Approximate values from a learned model for known or invented materials (not first-principles results)

formula, theory, remark, result
Al0.25Ga0.75As0.625Sb0.375/Al0.6875In0.3125As interface on In0.25Ga0.75As(001), ML-HSE06 + spin-orbit coupling, this method failed a lab check, electron barrier from Al0.25Ga0.75As0.625Sb0.375 into In0.3125Al0.6875As 0.09 eV
Al0.5625Ga0.4375As0.4375Sb0.5625/In0.1875Ga0.8125As0.5P0.5 interface on InP(110), ML-HSE06 + spin-orbit coupling, this method failed a lab check, electron barrier from Al0.5625Ga0.4375As0.4375Sb0.5625 into In0.1875Ga0.8125As0.5P0.5 -0.79 eV
Cd0.3125Zn0.6875Se/Zn0.875Hg0.125Se interface on Zn0.75Cd0.25Se(001), ML-HSE06 + spin-orbit coupling, this method failed a lab check, electron barrier from Zn0.6875Cd0.3125Se into Hg0.125Zn0.875Se -0.01 eV
Si0.03125Ge0.96875/Si0.8125Ge0.1875 on Si0.75Ge0.25(001), ML-HSE06 + spin-orbit coupling, this method failed a lab check, electron barrier from Si0.03125Ge0.96875 into Si0.8125Ge0.1875 -0.37 eV
In0.3125Al0.125Ga0.5625As0.25P0.75/AlP interface on GaAs(001), ML-HSE06 + spin-orbit coupling, this method failed a lab check, electron barrier from In0.3125Al0.125Ga0.5625As0.25P0.75 into AlP -0.56 eV
Ga0.125Al0.875Sb/Si0.09375Ge0.78125Sn0.125 interface on InP(001), ML-HSE06 + spin-orbit coupling, this method failed a lab check, electron barrier from Al0.875Ga0.125Sb into Si0.09375Ge0.78125Sn0.125 -0.57 eV
In0.9375Ga0.0625As0.5625Sb0.4375/InP0.5Sb0.5 on InAs0.8125P0.1875(001), ML-HSE06 + spin-orbit coupling, this method failed a lab check, electron barrier from In0.9375Ga0.0625As0.5625Sb0.4375 into InP0.5Sb0.5 0.27 eV
Al0.5Ga0.5As0.25Sb0.75/InSb interface on InP(001), ML-HSE06 + spin-orbit coupling, this method failed a lab check, electron barrier from Al0.5Ga0.5As0.25Sb0.75 into InSb -0.62 eV
Al0.9375Ga0.0625Sb/GaSb0.1875P0.8125 interface on GaAs(001), ML-HSE06 + spin-orbit coupling, this method failed a lab check, electron barrier from Ga0.0625Al0.9375Sb into GaP0.8125Sb0.1875 0.27 eV
GaAs0.25Sb0.75/Zn0.1875Mg0.8125Se on InP(001), ML-HSE06 + spin-orbit coupling, this method failed a lab check, electron barrier from GaAs0.25Sb0.75 into Zn0.1875Mg0.8125Se 0.23 eV
Al0.25Ga0.75As/GaAs0.5P0.5 on In0.625Al0.375As(001), ML-HSE06 + spin-orbit coupling, this method failed a lab check, electron barrier from Al0.25Ga0.75As into GaAs0.5P0.5 0.04 eV
In0.25Al0.1875Ga0.5625As/Ga0.25In0.75As interface on ZnTe(001), ML-HSE06 + spin-orbit coupling, this method failed a lab check, electron barrier from In0.25Al0.1875Ga0.5625As into In0.75Ga0.25As -0.34 eV